Al2Sn2O7 in P21/c, Al on Sn's site by ML-HSE06 (remark: further charges may be stable) → trap level E_t − E_v (0/1-) 1.17 eV
V2Co18Si3Ge5 in Pnnm by ML-r²SCAN → mean linear CTE at room temperature 11.4 ppm/°C
Pd5B2 (100)/lanthanum disilicate (001) Schottky contact by ML-r2SCAN+rVV10 with HSE06 band edges (remark: this method failed a lab check) → E_c − E_F at the interface 3.30 eV
Sr2Bi2O5 in P21/c by ML-HSE06 → electronic contribution to the dielectric constant 4.47
GaP0.875As0.125/Al0.5625Ga0.4375As0.6875Sb0.3125 interface, strained to InP (001) by ML-HSE06+SOC (remark: this method failed a lab check) → conduction-band edge of the second layer above that of the first layer 0.54 eV
ZrAl2Si in Cmcm by ML-r²SCAN → intraband plasma frequency 3.82 eV
amorphous Ge0.3As0.22S0.48 by ML-r²SCAN (remark: a learned potential made the glass) → DC dielectric constant 10.6
CuMnLaSe3 in C2221 by ML-r2SCAN+rVV10 → shear modulus μ 27.2 GPa
niobium (110)/InGaSb2 (001) [zincblende (100)] Schottky contact by ML-r2SCAN+rVV10 with HSE06 band edges (remark: this method failed a lab check) → E_c − E_F at the interface 0.08 eV
As1 Bi3 Mn4 O15 in P312 by ML-r2SCAN+U+rVV10 → effective mass of electrons 2.74 m_e
Ba2 F4 O3 W1 (001) in Cc by ML-r²SCAN → E_surf 0.48 J/m^2
As2 Pd1 Zn2 (110) in C2/m by ML-r2SCAN+rVV10 → E_surf 0.66 J/m^2